crystal	theory	remark	work of separation [J/m²]
rhombohedral Pt$_3$Te$_4$(0001)/trigonal Sc$_2$C(0001) interface, fit 2	ML-r2SCAN+rVV10	this method failed a lab check	2.27